Estimated by a model fitted to DFT

Task: estimate the estimated HSE06 result for N on O's site next to W on La's site in hexagonal La2O3 (space group P-3m1) (remark: shallow levels aren't counted).
Answer: (7+/5+) CTL below the CBM 4.13 eV

Q: What does estimated HSE06 give for the I_{P}-V_{P} complex in zinc-blende gallium phosphide (space group F-43m) (remark: shallow levels aren't counted)?
A: The (3+/+) CTL below the CBM is 1.79 eV.

Q: What does estimated HSE06 give for the Te_{O}-Al_{i} complex in sapphire (alumina) (remark: shallow levels aren't counted)?
A: The (+/−) CTL below the CBM is 0.51 eV.

Task: estimate the surrogate HSE06 result for the Ga_{Si}-Se_{O} complex in Si2N2O (disilicon dinitride oxide) (space group Cmc2_1) (remark: shallow levels aren't counted).
Answer: (3+/+) CTL below the CBM 6.19 eV

Task: estimate the estimated HSE06 result for C on Si's site next to S on N's site in β-Si3N4 (space group P63/m) (remark: shallow levels aren't counted).
Answer: (0/−) CTL below the CBM 2.41 eV

Task: estimate the ML-HSE06 result for the Nb_{Zr}-Ta_{Zr} complex in monoclinic zirconia (remark: shallow levels aren't counted).
Answer: (0/−) CTL below the CBM 0.47 eV

Task: estimate the ML-HSE06 result for the S_{O}-Ni_{i} complex in beta-gallium oxide (remark: shallow levels aren't counted).
Answer: (+/0) CTL below the CBM 0.94 eV

Task: estimate the ML-predicted HSE06 result for the Ge_{Sn}-Cu_{i} complex in rutile tin dioxide (remark: shallow levels aren't counted).
Answer: (3+/2+) CTL below the CBM 2.72 eV

Task: estimate the surrogate HSE06 result for Cl on Te's site next to Nb on Zn's site in ZnTe (space group F-43m) (remark: shallow levels aren't counted).
Answer: (+/0) CTL below the CBM 0.92 eV

Q: What does surrogate HSE06 give for the Co_{i}-Co_{i} complex in germanium-I (remark: shallow levels aren't counted)?
A: The (2+/0) CTL below the CBM is 0.09 eV.

Task: estimate the ML-predicted HSE06 result for the P_{O}-S_{O} complex in wurtzite zinc oxide (space group P6_3mc) (remark: shallow levels aren't counted).
Answer: (0/−) CTL below the CBM 0.79 eV

Task: estimate the ML-estimated HSE06 result for the C_{O}-La_{i} complex in rhombohedral lanthanum aluminate (space group R-3c) (remark: shallow levels aren't counted).
Answer: (2+/+) CTL below the CBM 2.62 eV